Learned estimates of DFT results for real and hypothetical materials:

Within ML-r²SCAN+rVV10, Ag2CdSnSeS3 (Cm) is found to have an average phonon frequency ⟨ω⟩ of 156 1/cm. Within ML-r²SCAN+rVV10, BiLi3Te3 (R-3) is found to have an average phonon frequency ⟨ω⟩ of 155 1/cm. BeCa5CSe4O4 (I4) was studied in ML-r²SCAN+rVV10, where its average phonon frequency ⟨ω⟩ equals 312 1/cm. Within ML-r2SCAN meta-GGA, Zn2Ni6B (P-3m1) is found to have an average phonon frequency ⟨ω⟩ of 232 1/cm. K2LiCdBr5 (Cmc21) was studied in ML-r²SCAN+rVV10, where its average phonon frequency ⟨ω⟩ equals 120 1/cm. Ga5Cr4Al10Ti2 (Cm) was studied in ML-r2SCAN meta-GGA, where its average phonon frequency ⟨ω⟩ equals 225 1/cm. Within ML-r2SCAN meta-GGA, BaGe3 (P6_3/mmc) is found to have an average phonon frequency ⟨ω⟩ of 111 1/cm. Within ML-r²SCAN+U, Na6CuF12 (R-3) is found to have an average phonon frequency ⟨ω⟩ of 247 1/cm. Within ML-r2SCAN meta-GGA, RhAu2 (I4/mmm) is found to have an average phonon frequency ⟨ω⟩ of 109 1/cm. YInF6 (Fm-3m) was studied in ML-r2SCAN meta-GGA, where its average phonon frequency ⟨ω⟩ equals 241 1/cm. Within ML-r2SCAN meta-GGA, Tb2ZnSe2O12H4 (P2_1/c) is found to have an average phonon frequency ⟨ω⟩ of 628 1/cm. Cs3SbSe4 (R3c) was studied in ML-r²SCAN+rVV10, where its average phonon frequency ⟨ω⟩ equals 97 1/cm. TiThSiN (P1) was studied in ML-r2SCAN meta-GGA, where its average phonon frequency ⟨ω⟩ equals 268 1/cm. Within ML-r2SCAN meta-GGA, PdGe2 (Fm-3m) is found to have an average phonon frequency ⟨ω⟩ of 127 1/cm. Within ML-r2SCAN meta-GGA, IrAgF4 (Fddd) is found to have an average phonon frequency ⟨ω⟩ of 257 1/cm. Within ML-r2SCAN meta-GGA, In2La3CsSiO10 (C2/c) is found to have an average phonon frequency ⟨ω⟩ of 316 1/cm. Within ML-r2SCAN meta-GGA, CdAg2GeSe2S2 (Ibam) is found to have an average phonon frequency ⟨ω⟩ of 150 1/cm. BaCaZn2Cu2Ge4O14 (R3m) was studied in ML-r2SCAN meta-GGA, where its average phonon frequency ⟨ω⟩ equals 359 1/cm. Within ML-r2SCAN meta-GGA, La5MgB (R-3) is found to have an average phonon frequency ⟨ω⟩ of 116 1/cm. Within ML-r2SCAN meta-GGA, BaY3Cu4O12 (R32) is found to have an average phonon frequency ⟨ω⟩ of 328 1/cm. Rb2Sr2MnTeSe3 (P-3m1) was studied in ML-r²SCAN+rVV10, where its average phonon frequency ⟨ω⟩ equals 106 1/cm. Within ML-r2SCAN meta-GGA, In2Y2Ca3Sr3O12 (P1) is found to have an average phonon frequency ⟨ω⟩ of 281 1/cm. Mg3Er3Sr2Si2As3O9 (P4/nmm) was studied in ML-r2SCAN meta-GGA, where its average phonon frequency ⟨ω⟩ equals 318 1/cm. Rh3CuTa2Ba12 (I4/mmm) was studied in ML-r2SCAN meta-GGA, where its average phonon frequency ⟨ω⟩ equals 74.3 1/cm. BiBaCs (P-62m) was studied in ML-r²SCAN+rVV10, where its average phonon frequency ⟨ω⟩ equals 65.0 1/cm. Within ML-r²SCAN+rVV10, PtRb2S2 (Immm) is found to have an average phonon frequency ⟨ω⟩ of 153 1/cm. Within ML-r²SCAN+rVV10, In7HgTe8 (F-43m) is found to have an average phonon frequency ⟨ω⟩ of 95 1/cm. Within ML-r2SCAN meta-GGA, chromium dinitride (CrN2) (P-6m2) is found to have an average phonon frequency ⟨ω⟩ of 599 1/cm. In2GeBi2Te3Se5 (Pccm) was studied in ML-r²SCAN+rVV10, where its average phonon frequency ⟨ω⟩ equals 116 1/cm. Within ML-r2SCAN meta-GGA, Cu5Ni4 (P2_1/m) is found to have an average phonon frequency ⟨ω⟩ of 191 1/cm. Within ML-r²SCAN+rVV10, YIn2S3 (P2_1/m) is found to have an average phonon frequency ⟨ω⟩ of 155 1/cm. Within ML-r²SCAN+rVV10, NpCs2Br6 (Fm-3m) is found to have an average phonon frequency ⟨ω⟩ of 84 1/cm.